Mg6Ir2Au (P-3m1) by ML-r²SCAN -> stiffness matrix element C11 161 GPa
CoNiS6Te (P4_2nm, #102) by ML-r2SCAN+U -> stiffness matrix element C11 112 GPa
Cr10Te4Ti5 (P4/mbm, #127) by ML-r2SCAN+rVV10 -> stiffness matrix element C11 145 GPa
Y4RhPt12 (Amm2) by ML-r²SCAN -> stiffness matrix element C11 281 GPa
GaMg14Pt (P4/mmm, #123) by ML-r²SCAN -> stiffness matrix element C11 67 GPa
Al5Ca2Ga (I4/mmm, #139) by ML-r²SCAN -> stiffness matrix element C11 117 GPa
Ca6Mg3Cr2Si9Au4 (Cm) by ML-r²SCAN -> stiffness matrix element C11 135 GPa
Ca3AgZn4 (Pmmm) by ML-r²SCAN -> stiffness matrix element C11 63 GPa